Approximate values from a learned model for possibly hypothetical materials (not simulated directly).

- CaMo2O4 (C2221): ML-r²SCAN+U and HSE06 high-frequency relative permittivity 5.5
- a-Ba₀.₈Zr₀.₂O₁.₂/ML WS₂: ML-r²SCAN with hybrid band edges (remark: a learned potential made the glass; this method failed a lab check) electron barrier height 2.9 eV